Neural-network predictions for real and hypothetical materials

compound & symmetry & method & formation energy [eV/atom] \\
\hline
tetragonal La$_5$P$_4$O & No. 79 & ML-r²SCAN+rVV10 & -2.07 \\